Note: every value here is a machine-learned estimate of the named method's result; none was calculated or measured. Some random noise has been added.

We consider the (Zn_Si–Ga_Si) defect complex in zinc-blende Si₀.₅Ge₀.₅ (ordered alloy), for which the surrogate HSE06 E_bind (energy cost of separating the pair) for neutral defects is about 0.20 eV.
The entry for Al_{i}-Co_{Ge} in zinc-blende SiGe (ordered arrangement of the alloy atoms) records the surrogate HSE06 complex binding energy (neutral defects, energy cost of separating the pair) as 2.5 eV.
System: the Zr-Ni pair (Zr_Ge–Ni_Si) in zinc-blende Si0.5Ge0.5 (long-range-ordered alloy); functional: surrogate HSE06; binding energy Eb (energy released on pairing) for neutral defects: about 1.7 eV.
The surrogate r2SCAN number for the relaxed work of separation of Sn(100) in contact with ZrN(001) across an interface containing O at a coverage of 3/4 ML (remark: not checked against measurements) is 0.0 J m-2.
Going by surrogate r2SCAN, the interfacial work of separation for a film of Ag(001) on TiN(001) with Cl impurities at 6.2e14 cm⁻² at the interface (remark: not checked against measurements) should be 0.7 J m-2.
[surrogate HSE06] The binding energy (neutral defects, positive = bound) for an In-on-Al substitution neighboring a vanadium interstitial in alpha-Al$_{2}$O$_{3}$ is 1.1 eV.
Turning to the (Al_In + Co_i) complex in ZB indium phosphide, the surrogate HSE06 binding energy E_b (neutral defects, energy released on pairing) amounts to 0.2 eV.
Applied to a substitutional As atom at the junction of PdSn and Si(111) (remark: an idealized interface), surrogate r2SCAN gives the segregation energy per atom (most stable interface position minus a position inside the semiconductor) as about -0.70 eV.
Using surrogate r2SCAN, we find that the dopant segregation energy (positive if the dopant prefers the semiconductor interior to every interface site) for Bi on a host lattice site at the interface between a-Zr$_{0.8}$Sc$_{0.2}$O$_{1.9}$ and Ge(100) (remark: an idealized interface; a learned potential made the glass) is -0.7 eV.
System: the complex formed by the Al self-interstitial and substitutional Cr on the Al site (Al_{i}–Cr_{Al}) in B3 AlAs; functional: surrogate HSE06; association energy (positive = bound) for neutral pair from neutral constituents: 1.29 eV.
Surrogate HSE06 | O-site Cl neighboring Cr at an interstitial site (Cl_O–Cr_i) in zircon-type ZrSiO4 | binding energy (positive if they attract) (between neutral defects) | about -0.56 eV
In the case of WN (WC type) on Si(110) with Sn occupying one Si site at the interface (remark: an idealized interface), the interface segregation energy (lowest-energy interface site minus semiconductor bulk site) from surrogate r2SCAN is -0.3 eV.
In this work, the relaxed separation work (lower of the values for leaving the impurity on the film or on the substrate) for the Tl(0001)-on-TaN-terminated Ta$_{2}$N(11$\bar{2}$1) interface carrying 12.7 atoms of H per square nanometre (remark: not checked against measurements) at the surrogate r2SCAN level is 0.4 J m-2.
The segregation energy (dopant energy at the best interface site minus that inside the semiconductor) obtained with surrogate r2SCAN for a single vanadium interstitial sitting between the Y$_{5}$Si$_{3}$ film and the Ge(100) surface (remark: an idealized interface) is about -2.7 eV.
When the Bi-on-Si substitution at the interface of ScNi$_{5}$ on SiGe(110) (remark: an idealized interface) is treated with surrogate r2SCAN, the solute segregation energy (energy with the dopant at its preferred interface site less that with it in the semiconductor) is about -1.4 eV.
For chromium on a lattice site paired with palladium on a lattice site in diamond cubic Si, we find the surrogate HSE06 binding energy (positive if they attract) (between neutral defects) to be 1.02 eV.
Surrogate r2SCAN puts the bulk-to-interface transfer energy (dopant energy at the best interface site minus that in the semiconductor) for substitutional Se on the Si site at the Yb/Si(110) interface (remark: an idealized interface) at -2.38 eV.
